Estimates, from a fitted model

Columns: ML-estimated band gap [electronvolts]; ML-estimated dielectric constant ε_∞; ML-estimated incompressibility [gigapascals]; ML-estimated average atomic volume [Å³]
Pb0.85Zn0.15Te0.5Se0.35S0.15 | 0.64 15.6 37 30.2
Sr₃PrErS₆ | 2.71 5.4 59 25.2
Ge₃Bi₃O₉.₄₅S₁.₀₅ | 2.83 4.72 62 15.70
Ag(SiSe2)2 | 2.23 6.9 30 24.2
Rb₄Nb₆O₁₇ (Pna2₁) | 3.53 4.05 90 15.28
Be0.2Zn0.8O | 3.88 3.49 150 10.84
Sn0.7Cu0.3B4O7 | 3.48 2.79 71 10.94
KTa₃O₈ | 4.08 4.00 110 13.85
Dy₂GeS₅ | 2.30 6.7 69 21.3
Rh₀.₃Dy₀.₇IO | 2.00 5.1 41 22.6
Ba₂VSO₆ | 2.28 3.48 62 15.54
Li₀.₂₂Na₀.₇₈AsSe₂ | 1.71 7.2 22 24.9
LaIrO3 | 1.21 7.1 180 12.59
EuS₀.₈₆Cr₀.₁₄O₄ | 2.95 3.29 80 12.79
InTe0.1Sb1.9Se4Br | 1.37 11.1 28 27.7
GaSb₀.₁As₀.₉ | 1.13 11.6 72 23.2
CsLuO2 (I41/amd) | 4.74 3.72 90 17.87
SbP | 0.82 23.7 42 23.9
SmCsTe₂ | 2.24 6.0 28 40.1
GeCu₂O₃ | 2.08 4.85 77 12.28
LiZrScS₄ (Imma) | 2.11 6.4 61 20.9
Mo₀.₈W₀.₂Te₂ | 0.71 16.1 37 25.0
Na₀.₈₇Cu₀.₁₃In₅S₈ | 2.02 6.3 63 22.6
Ba₃Sc₂IrO₉ | 1.45 5.6 140 13.87